# Estimates from a network trained on simulations for possibly hypothetical materials

We ran ML-r2SCAN on GaSn8Ge3Sb3Pt9 (space group P4mm) and found that its permittivity at 633 nm (ε2) is 20.6.
We ran ML-r2SCAN on Zr4Ni (space group P-1) and found that its permittivity at 633 nm (ε2) is 23.8.
We ran ML-r2SCAN on Y4IrPt2Al (space group R-3m) and found that its permittivity at 633 nm (ε2) is 10.0.
When Hf2ZnIn2 (space group P-3m1) is calculated with ML-r2SCAN, the permittivity at 633 nm (ε2) is 21.3.
We ran ML-r2SCAN on Mg3Al3PdRhAu (space group R3m) and found that its permittivity at 633 nm (ε2) is 10.2.
When Be2SnBi (space group P1) is calculated with ML-r2SCAN+rVV10, the permittivity at 633 nm (ε2) is 17.5.
When La2YHf7Zr14 (space group Pmc2_1) is calculated with ML-r2SCAN, the permittivity at 633 nm (ε2) is 23.1.
When Mg7In2Ir2OsPd (space group P-4) is calculated with ML-r2SCAN, the permittivity at 633 nm (ε2) is 17.6.
When FeRu4Zn2Ge (space group P4/mmm) is calculated with ML-r2SCAN, the permittivity at 633 nm (ε2) is 19.2.
We ran ML-r2SCAN on ScCu2Ag5P2Pd10 (space group P-6m2) and found that its permittivity at 633 nm (ε2) is 17.6.
We ran ML-r2SCAN on BaSrZn4 (space group Immm) and found that its permittivity at 633 nm (ε2) is 7.7.
When TiAuP (space group Pmm2) is calculated with ML-r2SCAN, the permittivity at 633 nm (ε2) is 20.0.
When SmAuGe (space group P63mc) is calculated with ML-r2SCAN, the permittivity at 633 nm (ε2) is 31.6.
When Y5RhZn4 (space group P4/mmm) is calculated with ML-r2SCAN, the permittivity at 633 nm (ε2) is 14.6.
We ran ML-r2SCAN on Ba4Sn5Al2 (space group P2/m) and found that its permittivity at 633 nm (ε2) is 16.0.
When VGa12Ge6 (space group R-3) is calculated with ML-r2SCAN, the permittivity at 633 nm (ε2) is 39.2.
When Sc6AlAs2Se3 (space group C2/m) is calculated with ML-r2SCAN, the permittivity at 633 nm (ε2) is 10.1.
We ran ML-r2SCAN+rVV10 on GeTa2Te4 (space group P2_1/c) and found that its permittivity at 633 nm (ε2) is 9.1.
When Y3RhIr2In3 (space group P-62m) is calculated with ML-r2SCAN, the permittivity at 633 nm (ε2) is 13.7.
When Ca11Ga7 (space group Fm-3m) is calculated with ML-r2SCAN, the permittivity at 633 nm (ε2) is 16.7.
We ran ML-r2SCAN on SrLi2Zr7N10 (space group R3) and found that its permittivity at 633 nm (ε2) is 1.0.
When LaZn2Ga2 (space group I4/mmm) is calculated with ML-r2SCAN, the permittivity at 633 nm (ε2) is 23.5.
We ran ML-r2SCAN on AuSc5 (space group P4/mmm) and found that its permittivity at 633 nm (ε2) is 13.6.
We ran ML-r2SCAN on HfZnGa2 (space group P42/mmc) and found that its permittivity at 633 nm (ε2) is 23.8.